| Compound | Functional | Interfacial energy σ [J/m2] |
|---|---|---|
| ZnO (0001) covered by IrSn2 | ML-r2SCAN | 1.23 |
| VRh3 on Ga2AsSb(001) | ML-r2SCAN | 0.36 |
| ZnTe (110) covered by Rh2Sn | ML-r2SCAN | 0.82 |
| AlAs (110) covered by Al | ML-r2SCAN | 1.03 |
| β-Ga2O3 (001) covered by ErAu2 | ML-r2SCAN | -1.80 |
| AlP (001) covered by RuSb | ML-r2SCAN | 0.88 |
| Gd3Si5 on ZnO(0001) | ML-r2SCAN | -3.55 |
| 4H-SiC (000-1) covered by ZrBi | ML-r2SCAN | 1.56 |
| VB2 on CdTe(001) | ML-r2SCAN | 1.78 |
| InP (001) covered by ScAl3 | ML-r2SCAN | 0.30 |
| InAlAs2 (110) covered by Er3Si5 | ML-r2SCAN | 0.01 |
| InAlP2 (110) covered by Zr2Si | ML-r2SCAN | 0.25 |